Estimated by a model fitted to DFT

formula  functional  remark  work of separation [J/m²]
Be(0001) on TaN-ended TaN(10−11) (tungsten carbide structure)  surrogate r²SCAN+rVV10  this method has passed no lab check, and failed one on pairs that react  3.37
Cmcm FeAl6(100) grown on Fm-3m cesium hydride (110)  surrogate r²SCAN+rVV10  this method failed a lab check: work of separation  1.11
P6_3/mmc vanadium phosphide (10-10) grown on Cmcm tantalum monoboride (010)  surrogate r²SCAN+rVV10  -  4.75
Pm-3m K3OI(100) grown on R-3c lanthanum aluminate (01-12)  surrogate r²SCAN+rVV10  -  1.71
Im-3m iron(110) grown on P4/mmm NbRu(110)  surrogate r²SCAN+rVV10  -  4.94
R-3 MnTiO3(0001) on Pnnm RuSb2(110)  surrogate r²SCAN+rVV10  -  0.74
Pm-3m LaPd3(100) grown on P6_3/mcm Y5Ge3(10-10)  surrogate r²SCAN+rVV10  -  3.48
Fm-3m dirhodium phosphide (110) grown on Pm-3n trimolybdenum silicide (110)  surrogate r²SCAN+rVV10  -  4.27
P6/mmm LaZn5(0001) grown on I4/mmm titanium trialuminide (001)  surrogate r²SCAN+rVV10  -  3.08
Pnma dinickel silicide (001) grown on I4/m Nb5Te4(110)  surrogate r²SCAN+rVV10  -  1.75
tin monoxide (001) with a cobalt aluminide (110) overlayer  surrogate r²SCAN+rVV10  this method failed a lab check: a work of adhesion's change between two substrates  1.41
lithium oxide (110) with a CuPd(110) overlayer  surrogate r²SCAN+rVV10  this method failed a lab check: a work of adhesion's change between two substrates  1.37
P4_2/mnm ruthenium dioxide (101) grown on P6_3/mmc tungsten diselenide (0001)  surrogate r²SCAN+rVV10  this method failed a lab check: work of separation  0.45
P4/mmm platinum manganese (001) grown on F-43m indium phosphide (110)  surrogate r²SCAN+rVV10  this method failed a lab check: work of separation  2.32
Pnma nickel monosilicide (111) grown on I-42d CuPN2(110)  surrogate r²SCAN+rVV10  this method failed a lab check: work of separation  2.48
I4/mmm Ba2ZnN2(001) grown on Pn-3m SiC2N4(100)  surrogate r²SCAN+rVV10  -  1.24